According to ML-r²SCAN, La$_{2}$Hg$_{3}$Ge$_{3}$ [Pmmm, no. 47] has a formation energy per atom of -0.48 eV per atom.